Surrogate-model predictions

diamond cubic silicon in Fd-3m, bismuth on a lattice site paired with the chlorine interstitial
functional: ML-estimated DFT-HSE06
remark: shallow levels aren't counted
(2+/0) CTL above the VBM: 0.61 eV

2H-tungsten disulfide in P6_3/mmc, aluminum atom occupying a tungsten lattice site paired with a zirconium atom occupying a tungsten lattice site
functional: estimated DFT-HSE06
remark: shallow levels aren't counted
(2-/3-) CTL above the VBM: 1.03 eV

2H-MoS2 in P63/mmc, Na on Mo's site next to O on S's site
functional: ML-estimated DFT-HSE06
remark: shallow levels aren't counted
(-/2-) CTL above the VBM: 0.76 eV

monoclinic zirconia in P2_1/c, hafnium atom occupying a zirconium lattice site paired with the beryllium interstitial
functional: ML-DFT-HSE06
remark: shallow levels aren't counted
(2+/0) CTL above the VBM: 4.27 eV